Machine-learning estimates, not calculations

germanium, first-neighbour pair formed by the Be_Ge substitutional defect and Be substituting for Ge | ML-HSE06 (remark: shallow levels aren't counted) | transition level below conduction band (-2/-3): 0.38 eV
Si-I, first-neighbour pair formed by one Se atom in place of a host Si atom and Ag on the Si sublattice | ML-HSE06 (remark: shallow levels aren't counted) | distance of the +1/0 level below the conduction band: 0.72 eV